# Neural-network predictions for materials that may not exist

When the β-Al1.25In0.25Ga0.5O3/β-Ga1.5Al0.5O3 interface on a (001) β-Al0.25Ga1.75O3 substrate is calculated with an ML model of a dielectric-dependent hybrid+SOC (remark: this method failed a lab check), the hole barrier from the first layer into the second layer is -0.22 eV.
We ran an ML model of a dielectric-dependent hybrid+SOC on the β-AlGa0.5In0.5O3/β-In0.5Al1.5O3 interface on a (010) β-Al0.75Ga1.25O3 substrate (remark: this method failed a lab check) and found that its hole barrier from the first layer into the second layer is 0.21 eV.